## UWO6 (space group P21)
ML-GW (G0W0 from r²SCAN) results
predicted minimum direct band gap with spin-orbit coupling: 3.60 eV

## RbGe3P2Se (space group P321, no. 150)
ML-r²SCAN+rVV10 results
predicted minimum direct band gap with spin-orbit coupling: 1.25 eV

## TiGe3Te2Se2S4 (space group P21, no. 4)
ML-DFT-HSE06 results
predicted minimum direct band gap with spin-orbit coupling: 1.39 eV

## K3Ir2H9 (space group R-3c, no. 167)
ML-DFT-HSE06 results
predicted minimum direct band gap with spin-orbit coupling: 3.66 eV

## Cs2MgI2Cl2 (space group I4/mmm)
ML-r²SCAN+rVV10 results
predicted minimum direct band gap with spin-orbit coupling: 3.99 eV

## LaAmO3 (space group Imma)
ML-DFT-r2SCAN results
predicted minimum direct band gap with spin-orbit coupling: 0.49 eV

## Rb2CaICl3 (space group Immm)
ML-DFT-HSE06 results
predicted minimum direct band gap with spin-orbit coupling: 5.25 eV

## Li2CaNi3O8 (space group P4332)
ML-DFT-r2SCAN results
predicted minimum direct band gap with spin-orbit coupling: 1.39 eV

## K2SnAt6 (space group Cmme, no. 67)
ML-DFT-HSE06 results
predicted minimum direct band gap with spin-orbit coupling: 0.43 eV

## K2CdSb (space group Pbcm, no. 57)
ML-DFT-HSE06 results
predicted minimum direct band gap with spin-orbit coupling: 0.99 eV

## Ag2SnSI2 (space group Cmc21, no. 36)
ML-DFT-HSE06 results
predicted minimum direct band gap with spin-orbit coupling: 2.51 eV

## NiHF3 (space group P21/c, no. 14)
ML-DFT-r2SCAN results
predicted minimum direct band gap with spin-orbit coupling: 3.42 eV